# A fitted model's guesses (not first-principles results)

With ML-r2SCAN, we obtain for YLaMgAg in F-43m an ε<sub>2</sub> at 2 eV excluding the intraband (Drude) term of 14.3.